These calculated values have been blurred a little, so none is exact.

With the approximate r2SCAN+rVV10 with HSE06 band edges functional, the electron barrier from the substrate into the film for a cubic BP(100)/tetragonal SrS2(001) junction works out to about 0.11 eV.
At the approximate r2SCAN+rVV10 with HSE06 band edges level, the electron barrier from the substrate into the film for a tetragonal AgGaS2(110)/cubic Na2S(111) junction is about -1.05 eV.
Entry for an orthorhombic ZrO2(110)/cubic AlSb(110) junction: approximate r2SCAN+rVV10 with HSE06 band edges electron barrier from the substrate into the film = -0.47 eV.
The approximate r2SCAN+rVV10 with HSE06 band edges number for the electron barrier from the substrate into the film of a cubic InSb(110)/cubic ZnS(110) junction is -1.52 eV.
System: a rhombohedral Bi2Te3(0001)/InSe(0001) [P63/mmc] junction; functional: approximate r2SCAN+rVV10 with HSE06 band edges; electron barrier from the substrate into the film: about -1.19 eV.
Density functional theory with approximate r2SCAN+rVV10 with HSE06 band edges puts the electron barrier from the substrate into the film for I-4 ZnIn2Se4(100) on I-42d MgGeAs2(100) at -0.1 eV.
Checked the approximate r2SCAN+rVV10 with HSE06 band edges electron barrier from the substrate into the film for a cubic ZnGa2O4(110)/cubic GaSb(110) junction and got -0.2 eV.
Based on approximate r2SCAN+rVV10 with HSE06 band edges, the electron barrier from the substrate into the film for a tetragonal Bi2O2Se(101)/tetragonal SnF4(001) junction is estimated at about 0.6 eV.
The value we adopt for the approximate r2SCAN+rVV10 with HSE06 band edges electron barrier from the substrate into the film of an orthorhombic CaB2O4(001)/cubic ZnTe(110) junction is about 2.21 eV.
The value we adopt for the approximate r2SCAN+rVV10 with HSE06 band edges electron barrier from the substrate into the film of R-3m CuCrO2(1-102) on Fm-3m GeTe(100) is 1.9 eV.
What does approximate r2SCAN+rVV10 with HSE06 band edges give for the electron barrier from the substrate into the film of a cubic BAs(111)B/monoclinic PbTi3O7(001) junction? about 0.81 eV.
The approximate r2SCAN+rVV10 with HSE06 band edges data give the electron barrier from the substrate into the film for a tetragonal HfO2(101)/monoclinic Ga2S3(010) junction as 0.9 eV.
With approximate r2SCAN+rVV10 with HSE06 band edges, the electron barrier from the substrate into the film for a monoclinic Sr2B2O5(001)/rhombohedral Sr3V2O8(01-12) junction is 0.7 eV.
Approximate r2SCAN+rVV10 with HSE06 band edges puts the electron barrier from the substrate into the film for a cubic InP(110)/tetragonal AlInAs2(100) [zincblende (110)] junction at about -0.3 eV.
Note on Immm Sr2PdO3(001) on P4/nmm PbClF(001): electron barrier from the substrate into the film with approximate r2SCAN+rVV10 with HSE06 band edges is 0.74 eV.
